Within ML-r2SCAN, CoAl on AlGaAs2(001) is found to have an interface energy of 1.41 J/m².
Within ML-r2SCAN, ZrVSi on ZnO(0001) is found to have an interface energy of -2.84 J/m².
Within ML-r2SCAN, the ZnO(101̄0)–V₂C interface is found to have an interface energy of 0.50 J/m².
Within ML-r2SCAN, the InGaP₂(001)–MoN interface is found to have an interface energy of -2.26 J/m².